ML estimates for possibly hypothetical materials (not first-principles results):

ML-DFT-r2SCAN gives Nb₅Sb₄ on a CdSe(0001) substrate an interface energy of 0.54 J/m².
ML-r²SCAN+rVV10 gives a (021)-oriented surface of Sn₃GeP₄O₁₂F₄ [Cc] a surface energy of 0.49 J/m².
ML-r²SCANh gives Cd₃MnTe₄ [I4̄2m] (remark: without LO-TO splitting) a highest zone-center phonon of 179 cm⁻¹.
ML-DFT-r2SCAN gives ZnPdO₃ [R3̄] (remark: without LO-TO splitting) a highest zone-center phonon of 627 cm⁻¹.